Rough figures, taken from calculations and perturbed at random.

Going by approximate r2SCAN, the ΔEm for migration in the (0 0 1) plane for Al migration by the interstitial mechanism in SiC (P63mc, 4H, charge +3) should be about 2.4 eV.
System: Pd migration by the interstitial mechanism in InGaAs2 (P-4m2, ordered zinc-blende, charge 0); functional: approximate HSE06; ΔEm for migration in the (0 0 1) plane: 0.37 eV.
Approximate r2SCAN puts the migration energy along [0 1 0] for diffusion of interstitial gold in Ga2O3 (C2/m, monoclinic, β-phase, q=+1) at 0.58 eV.
In approximate HSE06, the 3D migration barrier associated with diffusion of interstitial aluminum in ZnS (F-43m, cubic, zinc-blende, q=+1) is about 0.96 eV.
Based on approximate r2SCAN, the 3D migration barrier for diffusion of the Ti_Ru-V_Ru complex in Ru is estimated at about 2.26 eV.
For diffusion of interstitial lanthanum in GeO2 (P4_2/mnm, tetragonal, rutile, q=+3) (remark: r2SCAN's barrier changed by -0.31 eV from the smaller supercell to the larger, so it may not be converged in the cell's size; In r2SCAN a form with the displaced host atom further from the guest, or the host further rearranged, lies up to 0.1 eV below the lowest compact form), the 3D migration barrier expected from approximate r2SCAN is 2.64 eV.
Checked the approximate r2SCAN migration energy along [0 1 0] for diffusion of interstitial palladium in YF3 (Pnma, orthorhombic, orthorhombic, q=+2, unpaired electrons: 2) (remark: If the spin changes on the way, to 0 unpaired electrons, the barrier in HSE06 could be as low as 1.63 eV) and got 2.18 eV.
What does approximate HSE06 give for the 3D migration barrier of diffusion of interstitial oxygen in CaF2 (Fm-3m, cubic, fluorite-type, q=-2) (remark: In r2SCAN a form with the displaced host atom further from the guest, or the host further rearranged, lies up to 0.1 eV below the lowest compact form)? 1.17 eV.
The approximate r2SCAN result for the 3D migration barrier of diffusion of interstitial silicon in GeO2 (P3_121, trigonal, α-quartz, q=0) (remark: r2SCAN's barrier changed by +0.45 eV from the smaller supercell to the larger, so it may not be converged in the cell's size; In r2SCAN a form with the displaced host atom further from the guest, or the host further rearranged, lies up to 0.1 eV below the lowest compact form; At the highest saddle the closed shell isn't the lowest electronic state) is about 3.03 eV.
In approximate HSE06, the 3D migration barrier associated with Be migration by the vacancy mechanism in GaAs (F-43m, zinc-blende, on Ga's site, paired with a vacancy of Ga, charge -4) (remark: The guest and the vacancy have formal charges of one sign, so they may repel, and be kept together only by the definition) is about 2.17 eV.
Note on diffusion of the Zr_Ga-V_Ga complex in GaSb (q=-2): migration energy along at least the [1 2 -1] direction with approximate HSE06 is about 2.4 eV.
In this work, the 3D migration barrier for diffusion of interstitial iron in SiGe (F-43m, cubic, ordered zinc-blende, q=0, unpaired electrons: 2) (remark: The search reached its limit of time before it had tried every likely hop, so a lower path is likelier than usual) at the approximate HSE06 level is about 0.45 eV.
For the 3D migration barrier for K migration by the interstitial mechanism in InP (F-43m, zinc-blende, charge +1), the approximate HSE06 value is about 1.52 eV.
